Estimates from a network trained on simulations.

Within ML-r²SCAN with HSE06 band edges, Zr_V in magnesium metavanadate (MgV₂O₆) (C2/m, no. 12) (growth conditions giving the lowest defect formation energy) (remark: further charges may be stable) is found to have a formation energy with the Fermi level at midgap of 2.83 eV.
Within ML-r2SCAN, Si₂₂BAsO₄₈ (C2, no. 5) is found to have a static relative permittivity of 4.43.
La in Ni at 550 K was studied in ML-r2SCAN, where its ΔG_seg at grain boundaries equals -2.20 eV.
The (010) face of calcium pyroniobate (Ca₂Nb₂O₇) (C2/m, no. 12) (from the bulk band edges) was studied in ML-HSE06, where its IP equals 7.04 eV.
HfIn₃Tl₂ (Cmmm, no. 65) was studied in ML-r2SCAN, where its ω_p equals 4.69 eV.
An isolated Ga solute atom in face-centered cubic gold was studied in ML-r2SCAN, where its dissolution energy from the elemental solute equals -0.22 eV.
a GaAsSb (Sb content 50%)/In₀.₁₂₅Al₀.₈₇₅As₀.₅₆₂₅Sb₀.₄₃₇₅ heterostructure, pseudomorphic on InP(001) was studied in ML-HSE06 with spin–orbit coupling (remark: this method failed a lab check), where its conduction band step from GaAs₀.₅Sb₀.₅ to In₀.₁₂₅Al₀.₈₇₅As₀.₅₆₂₅Sb₀.₄₃₇₅ equals 0.42 eV.
Within ML-r2SCAN, the (100) face of Ta₆TiNb₈W₇ (I4̄, no. 82) is found to have a work function φ of 4.08 eV.
The (001) face of LiCuO₂ (I4₁/a, no. 88) was studied in an ML model of the study of adsorption in HSE06 (starting from r²SCAN's structures), where its HSE06 adsorption energy of NH₃ equals -0.95 eV.
Within ML-r2SCAN, YGa on top of AlGaSb₂(001) is found to have an interface energy of -0.14 J m-2.
The (112) surface of Th3La2As4 (C2/m) was studied in ML-r2SCAN, where its work function φ equals 2.92 eV.
Within ML-r²SCAN+rVV10 with HSE06 band edges, Pmn21 AgCd2GaS4(010) on I-42d CdSiAs2(110) is found to have a valence band step from CdSiAs₂ to AgCd₂GaS₄ of -1.07 eV.
a LaAlO₃/KTaO₃ heterostructure, pseudomorphic on GdScO₃(001) was studied in an ML model of a dielectric-dependent hybrid with spin–orbit coupling (remark: this method failed a lab check), where its valence band step from KTaO₃ to LaAlO₃ equals 0.23 eV.
H₃₆Au₃C₁₂N₁₉O₅ (P2₁/c, no. 14) was studied in ML-r²SCAN+rVV10, where its hole eff. mass equals 3.24 m_e.
Within ML-r2SCAN, CaNb₄Cr₃GeO₁₈ (I222, no. 23) is found to have an electronic dielectric constant of 6.72.
MnCr₂PbS₆ (R3, no. 146) was studied in ML-r2SCAN, where its average electron effective mass equals 1.92 m_e.